Machine-learning estimates, not calculations

| Formula | Space group | Case | Method | Binding energy (positive if they attract) (Fermi level at the conduction band's bottom) [eV] |
|---|---|---|---|---|
| ZnTe | F-43m | Ag on Zn's site next to F on Te's site | ML-predicted HSE | 0.22 |